| crystal | space group | system | method | remark | result |
|---|---|---|---|---|---|
| Ba$_{2}$SrCuGa$_{2}$F$_{14}$ | P$\bar{1}$ | temp. 300 K | ML-r2SCAN | - | lattice thermal conductivity κ$_{l}$ in the absence of isotopic disorder 1.3 W/mK |
| C12H15N3O7S | P21 | - | ML-r2SCAN+rVV10 | - | effective mass of electrons 9 m_0 |
| film of trigonal silicon nitride (10$\bar{1}$0) on rhombohedral indium borate (10$\bar{1}$4) | - | - | ML-r2SCAN+rVV10 with HSE06 band edges | - | valence band offset of the film with respect to the substrate 2.0 eV |
| Pd$_{2}$RhBi$_{3}$ | P6$_{3}$/mcm | - | ML-r2SCAN+rVV10 | - | K$_{0}$ 114 GPa |
| film of cubic zinc selenide (110) on perovskite yttrium scandate (100) | - | - | ML-r2SCAN+rVV10 with HSE06 band edges | - | valence band offset of the film with respect to the substrate 2.0 eV |
| TiTaN | P3m1 | (01$\bar{1}$1) slab | ML-RPBE | - | H adsorption energy (RPBE) -1.1 eV |
| ZrBi deposited on a-ZrO$_{2}$ | - | - | ML-r2SCAN | a learned potential made the glass | unrelaxed interfacial separation energy per unit area 1.6 J/m² |
| CaTa$_{4}$Se$_{8}$ | R$\bar{3}$m | - | ML-r2SCAN | without LO-TO splitting | maximum zone-center phonon frequency (no LO-TO splitting) 267 cm-1 |
| Sm$_{2}$Co$_{2}$Ga | Immm | (107) slab | ML-r2SCAN+rVV10 | - | electron work function 3.4 eV |
| Mg2Sn2As3P | C2 | Li on Mg's site | ML-HSE06 | further charges may be stable | (0/-1) level relative to the valence band maximum 0.0 eV |
| ScPd$_{7}$ | Cmmm | - | ML-r2SCAN, quasi-harmonic to first order | - | α$_{V}$/3 at 300 K (r2SCAN) 12 10⁻⁶/K |
| BeSiAsP | I2$_{1}$2$_{1}$2$_{1}$ | vanadium atom occupying a P lattice site, under the most favorable growth conditions for the defect | ML-r2SCAN with HSE06 band edges | further charges may be stable | midgap formation energy 2.6 eV |
| hafnium digermanide on a H-terminated diamond(111) substrate | - | - | ML-r2SCAN with HSE06 band edges | this method failed a lab check | Schottky barrier height for electrons 4.7 eV |
| CsNa$_{2}$AsS$_{2}$ | I4/mmm | - | ML-HSE06 | - | predicted band gap E$_{g}$ 1.9 eV |
| Ba$_{2}$NiIrS$_{6}$ | Fmm2 | - | ML-r2SCAN | - | K$_{0}$ 49 GPa |
| In$_{7}$SbSe$_{20}$ | Cm | - | ML-r2SCAN+rVV10 | - | effective mass of a hole (m*$_{h}$) 2.0 m_0 |
| junction between GaP$_{0.4375}$As$_{0.5625}$ and Al$_{0.4375}$Ga$_{0.5625}$As$_{0.5625}$Sb$_{0.4375}$, (001) orientation, at the in-plane lattice constant of InP | - | - | ML-HSE06+SOC | this method failed a lab check | conduction band offset of the second layer with respect to the first layer 0.4 eV |
| NaTaO3/Ba0.5Ca0.5Zr0.25Hf0.75O3 on NaTaO3(001) | - | - | an ML model of a dielectric-dependent hybrid+SOC | this method failed a lab check | valence band offset of the first layer with respect to the second layer -0.1 eV |
| AuSb$_{2}$Te | R$\bar{3}$m | - | ML-r2SCAN+rVV10 | - | predicted band gap E$_{g}$ 0.0 eV |
| Cs$_{2}$CdGeS$_{4}$ | Pca2$_{1}$ | - | ML-r2SCAN and r2SCAN+rVV10 | - | high-frequency dielectric constant 4.0 |
| BaSb$_{2}$O$_{6}$ | P2$_{1}$/c | temp. 300 K | ML-r2SCAN | - | lattice thermal conductivity κ$_{l}$ in the absence of isotopic disorder 5 W/mK |
| Cu$_{2}$NiSn$_{3}$S$_{8}$ | R$\bar{3}$m | temp. 300 K | ML-r2SCAN | - | lattice thermal conductivity κ$_{l}$ in the absence of isotopic disorder 5 W/mK |
| Mo$_{2}$OS$_{3}$ | P3m1 | - | ML-vdW-DF3-opt2 | - | predicted band gap E$_{g}$ 0.7 eV |
| Ca$_{5}$Al$_{2}$Si$_{3}$O$_{14}$ | C2/c | - | ML-r2SCAN | without LO-TO splitting | maximum zone-center phonon frequency (no LO-TO splitting) 1047 cm-1 |
| ferroelectric orthorhombic zirconia(110) covered by MAX-phase Ti$_{2}$AlN(0001), coincidence cell 2 | - | - | ML-r2SCAN+rVV10 | this method failed a lab check | work per unit area to separate the interface into two free surfaces 2.6 J/m² |
| Li3YBi2Se6 | C2/m | - | ML-r2SCAN | without LO-TO splitting | maximum zone-center phonon frequency (no LO-TO splitting) 249 cm-1 |
| K$_{3}$CoGe$_{6}$C$_{6}$N$_{14}$ | P2$_{1}$/c | - | ML-r2SCAN | - | effective mass of electrons 3 m_0 |
| Ra$_{2}$Ca$_{4}$Si$_{9}$O$_{24}$ | C222$_{1}$ | - | ML-HSE06 | - | high-frequency dielectric constant 2.7 |
| CaMgSe$_{2}$ | P4/mmm | - | ML-r2SCAN+rVV10 | without LO-TO splitting | maximum zone-center phonon frequency (no LO-TO splitting) 234 cm-1 |
| Mg$_{3}$Ga$_{2}$Si$_{4}$ | I4/mcm | - | ML-r2SCAN | - | shear modulus of elasticity 22 GPa |
| Fe$_{5}$Si$_{3}$ on a silicon(001) substrate | - | - | ML-r2SCAN with HSE06 band edges | this method failed a lab check | Schottky barrier height for electrons 0.6 eV |
| MnInF$_{5}$ | Immm | - | ML-r2SCAN+U | - | E$_{form}$ -2.9 eV atom⁻¹ |